Learned estimates of DFT results for known or invented materials:

## In0.5Al0.0625Ga0.4375As/InSb heterostructure on InSb(110)
ML-HSE06 with spin–orbit coupling results
remark: this method failed a lab check
conduction-band offset (InSb minus In0.5Al0.0625Ga0.4375As): 1.0 eV